Estimated by a model fitted to DFT

* Fm-3m TbAs(100) on P6/mmm ScB2(0001): ML-r2SCAN+rVV10 W_sep 2.26 J/m2
* trigonal ZrS2(0001) on top of monoclinic LaVO4(010): ML-r2SCAN+rVV10 W_sep 0.27 J/m2